Approximate values from a learned model (not simulated directly)

We ran ML-r2SCAN+rVV10 on glassy In2O3-doped HfO2 (18.3 mol% In2O3) (remark: a learned potential made the glass) and found that its formation energy is -3.18 eV per atom.

When glassy Sn0.62Ge0.24Zr0.14O2 is calculated with ML-r2SCAN+rVV10 (remark: a learned potential made the glass), the formation energy is -1.97 eV per atom.

When glassy Ga0.95La0.05O1.5 is calculated with ML-r2SCAN+rVV10 (remark: a learned potential made the glass), the formation energy is -2.11 eV per atom.

We ran ML-r2SCAN+rVV10 on glassy SiO2-Nb2O5-Ta2O5-PbO (21.6 mol% Nb2O5, 13.5 mol% Ta2O5 and 10.8 mol% PbO, balance SiO2) (remark: a learned potential made the glass) and found that its formation energy is -2.85 eV per atom.

When amorphous Mo64Zn26Zr10 oxide is calculated with ML-r2SCAN+rVV10 (remark: a learned potential made the glass), the formation energy is -2.32 eV per atom.

We ran ML-r2SCAN+rVV10 on glassy Sn0.63Ga0.23In0.14O1.815 (remark: a learned potential made the glass) and found that its formation energy is -1.80 eV per atom.

We ran ML-r2SCAN+rVV10 on amorphous Al52Si48 at 2.061 g/cm³ (remark: a learned potential made the glass) and found that its formation energy is 0.20 eV per atom.

When amorphous W74S26 oxide is calculated with ML-r2SCAN+rVV10 (remark: a learned potential made the glass), the formation energy is -2.09 eV per atom.

We ran ML-r2SCAN+rVV10 on glassy TiO2/Al2O3/Na2O-doped SiO2 (9 mol% TiO2, 6.7 mol% Al2O3 and 5.6 mol% Na2O) (remark: a learned potential made the glass) and found that its formation energy is -2.98 eV per atom.

We ran ML-r2SCAN+rVV10 on amorphous Si20Ge8Sb5Se67 (remark: a learned potential made the glass) and found that its formation energy is -0.31 eV per atom.

We ran ML-r2SCAN+rVV10 on glassy In0.87Si0.13O1.565 (remark: a learned potential made the glass) and found that its formation energy is -1.95 eV per atom.

We ran ML-DFT (r2SCAN) on amorphous Co88Sc12 (remark: a learned potential made the glass) and found that its formation energy is 0.01 eV per atom.

When glassy Bi2O3-Ta2O5-Nb2O5-ZrO2 (11.4 mol% Ta2O5, 11.4 mol% Nb2O5 and 9.5 mol% ZrO2, balance Bi2O3) is calculated with ML-r2SCAN+rVV10 (remark: a learned potential made the glass), the formation energy is -1.95 eV per atom.

We ran ML-r2SCAN+rVV10 on amorphous Co92Zn8 oxide (remark: a learned potential made the glass) and found that its formation energy is -1.53 eV per atom.

When amorphous Ta21Te79 is calculated with ML-r2SCAN+rVV10 (remark: a learned potential made the glass), the formation energy is -0.17 eV per atom.

When glassy Zr0.65Al0.35OxNy (N/(N+O) = 0.18) is calculated with ML-r2SCAN+rVV10 (remark: a learned potential made the glass), the formation energy is -3.12 eV per atom.

When glassy ZrO2-SiO2-Al2O3 (38.2 mol% SiO2 and 15.6 mol% Al2O3, balance ZrO2) is calculated with ML-r2SCAN+rVV10 (remark: a learned potential made the glass), the formation energy is -3.29 eV per atom.

When glassy Al0.7Hf0.3OxNy (N/(N+O) = 0.76) is calculated with ML-r2SCAN+rVV10 (remark: a learned potential made the glass), the formation energy is -1.89 eV per atom.

When glassy SiO2-HfO2-Al2O3 (34 mol% HfO2 and 6.4 mol% Al2O3, balance SiO2) is calculated with ML-r2SCAN+rVV10 (remark: a learned potential made the glass), the formation energy is -3.19 eV per atom.

We ran ML-r2SCAN+rVV10 on glassy As14Ge20Se47Te19 (remark: a learned potential made the glass) and found that its formation energy is -0.08 eV per atom.

We ran ML-r2SCAN+rVV10 on amorphous Ge35As28S37 (remark: a learned potential made the glass) and found that its formation energy is -0.09 eV per atom.

When amorphous W63Ge24Al13 oxide is calculated with ML-r2SCAN+rVV10 (remark: a learned potential made the glass), the formation energy is -2.20 eV per atom.

We ran ML-r2SCAN+rVV10 on amorphous Si66Ga22Mg12 oxide (remark: a learned potential made the glass) and found that its formation energy is -2.75 eV per atom.

When glassy Si0.87Al0.05Ba0.05B0.03OxNy (N/(N+O) = 0.07) is calculated with ML-r2SCAN+rVV10 (remark: a learned potential made the glass), the formation energy is -2.82 eV per atom.